{"formula": "CdO", "sg": "No. 186", "case": "(10-10) surface", "xc": "ML-RPBE", "adsorption energy of CO by RPBE [eV]": -0.4}
{"formula": "InZn2AgSe4", "sg": "No. 186", "xc": "ML-r²SCAN+rVV10", "hole mass [m_e]": 0.8}
{"formula": "ZnSc2Si", "sg": "No. 225", "xc": "ML-r2SCAN meta-GGA", "shear modulus [GPa]": 45}
{"formula": "YPrCa3I12", "sg": "No. 5", "xc": "ML-HSE06 hybrid DFT", "remark": "4f levels left out", "estimated band gap [eV]": 3.9}
{"formula": "Be2Si2As3P", "sg": "C2", "xc": "ML-HSE06 hybrid DFT", "electronic permittivity": 9}
{"formula": "single-layer SnSe2/Mg (10-10) interface", "xc": "ML-r²SCAN+rVV10", "unrelaxed work of separation [J/m²]": 5.9}
{"formula": "Bi3Ga5Te12", "sg": "C2/m", "case": "Sb on Te's site, in the growth that favours it most", "xc": "ML-r²SCAN with HSE06 band edges", "remark": "further charges may be stable", "formation energy with Fermi level in mid gap [eV]": 0.6}
{"formula": "NbGaCaSrO6", "sg": "No. 9", "case": "(112) surface", "xc": "ML-r2SCAN meta-GGA", "surface energy [J/m2]": 1.3}
{"formula": "Mo/CdTe (001) metal-semiconductor junction", "xc": "ML-r2SCAN meta-GGA", "interface energy [J/m²]": 1.5}
{"formula": "AlGaAg2Se4", "sg": "No. 82", "case": "at 300 K", "xc": "ML-r2SCAN meta-GGA", "isotopically pure lattice thermal conductivity [W/(m K)]": 0.7}
{"formula": "amorphous Ge–Sb–Te (21 at.% Ge, 34 at.% Sb and 45 at.% Te)", "xc": "ML-r²SCAN with HSE06's shift", "remark": "a learned potential made the glass; this method failed a lab check", "estimated Tauc gap [eV]": 0.4}
{"formula": "AuCdS2", "sg": "No. 2", "xc": "ML-HSEsol", "static permittivity": 14}
{"formula": "amorphous SiO2/HfO2 with a mixed-oxide dipole layer (50% Dy, 50% Mo)", "xc": "ML-r2SCAN meta-GGA", "remark": "a learned potential made the glass; this method failed a lab check; the HfO2 is largely crystalline", "threshold shift [V]": -0.24}
{"formula": "amorphous As–Te–Se (20 at.% As, 34 at.% Te and 46 at.% Se)", "xc": "ML-r²SCAN+D3", "remark": "a learned potential made the glass", "formation energy [eV/atom]": 0.0}
{"formula": "crystalline Ba3MoN4 in contact with a-Al2O3, with 2 O/nm² at the interface", "xc": "ML-r2SCAN meta-GGA", "remark": "a learned potential made the glass", "unrelaxed work of separation [J/m²]": 2.5}
{"formula": "Ru (0001)/BiOBr (001) interface", "xc": "ML-r²SCAN+rVV10", "remark": "this method failed a lab check", "work of separation [J/m²]": 0.7}
{"formula": "ThGa3YCa2Si2O14", "sg": "No. 5", "xc": "ML-HSE06 hybrid DFT", "static permittivity": 19}
{"formula": "single-layer MoSSe (Se side down)/Ta2Se interface", "xc": "ML-r²SCAN+rVV10 with HSE06 band edges", "remark": "this method failed a lab check", "electron barrier [eV]": 0.4}
{"formula": "SiO2/HfO2 (amorphous, oxide dipole layer with Pb/V = 50/50, Pb + V dose: 10.9×10¹⁴ atoms/cm²)", "xc": "ML-r2SCAN meta-GGA", "remark": "a learned potential made the glass; this method failed a lab check; the HfO2 is largely crystalline", "threshold shift [V]": -0.56}
{"formula": "InxAl1−xAs (x = 0.5625)/In0.625Ga0.375As0.5625P0.4375 interface, (001) orientation, at the in-plane lattice constant of InP", "xc": "ML-HSE06 with spin–orbit coupling", "remark": "this method failed a lab check", "electron barrier from the first layer into the second [eV]": -0.3}
{"formula": "La8CN3", "sg": "No. 12", "case": "(100) surface", "xc": "an ML model of the study of adsorption in HSE06 (starting from r²SCAN's structures)", "adsorption energy of O by HSE06 [eV]": -3.1}
{"formula": "single-layer SnS/Mo (111) interface", "xc": "ML-r²SCAN+rVV10", "unrelaxed work of separation [J/m²]": 3.9}
{"formula": "Ti2Te3S6", "sg": "No. 148", "xc": "ML-r2SCAN meta-GGA", "phonon-limited resistivity at 300 K [μΩ cm]": 116}
{"formula": "InCuSiS4", "sg": "No. 82", "case": "Cu diffusion via vacancies, ion charge: 2, path: the easiest", "xc": "ML-r²SCAN on a learned potential's paths", "migration barrier [eV]": 1.2}
{"formula": "amorphous La-Sr-O-N (cation ratio La:Sr = 57:43, N/(N+O) = 0.3)", "xc": "ML-r2SCAN meta-GGA", "remark": "a learned potential made the glass", "static dielectric constant": 22}
{"formula": "Si2GeSe3", "sg": "P-1", "xc": "ML-r2SCAN meta-GGA", "shear modulus [GPa]": 13}
{"formula": "Ga on SiGe(001)", "xc": "ML-r²SCAN with HSE06 band edges", "remark": "this method failed a lab check", "electron barrier [eV]": 0.8}
{"formula": "Hf2MgCaO6", "sg": "No. 146", "case": "interstitial H", "xc": "an ML model of the study of a defect (r²SCAN, against HSE06's band edges)", "remark": "further charges may be stable", "defect's formation energy in mid-gap, under the growth that favours it [eV]": 1.1}
{"formula": "K2CsP", "sg": "No. 225", "xc": "ML-r2SCAN meta-GGA", "bulk modulus [GPa]": 18}
{"formula": "Bi2CdMg9BaTe8", "sg": "No. 15", "case": "As at the Te position", "xc": "ML-r²SCAN+rVV10 with HSE06 band edges", "remark": "further charges may be stable", "transition level above valence band (+1/0) [eV]": 0.0}
{"formula": "BaSnF6 (11-20)/CsO (010) interface", "xc": "ML-r²SCAN+rVV10", "remark": "this method failed a lab check", "work of separation [J/m²]": 0.5}
{"formula": "Ni6V2Sc4CaAs8", "sg": "No. 1", "xc": "ML-r2SCAN meta-GGA", "estimated band gap [eV]": 0.1}